monoclinic Li2GeMnMo2(BO3)4 in P2, monoclinic / ML-r2SCAN / estimated band gap: 2.20 eV
tetragonal Sr2Ir3AgSb4 in P-4m2, tetragonal / ML-r2SCAN / estimated band gap: 0.00 eV
tetragonal CsAgSe in P4/nmm, tetragonal / ML-r2SCAN / estimated band gap: 1.07 eV
orthorhombic Mg2Ag5Eu in Pbam, orthorhombic / ML-r2SCAN / estimated band gap: 0.00 eV
cubic La4CoZn in F-43m, cubic / ML-r2SCAN / estimated band gap: 0.00 eV
triclinic Ag2SeS4 in P1, triclinic / ML-r2SCAN / estimated band gap: 1.03 eV
Zr2AlB2 in Cmmm / ML-r2SCAN / estimated band gap: 0.00 eV
La2Au2Sn in P4/mbm / ML-r2SCAN / estimated band gap: 0.00 eV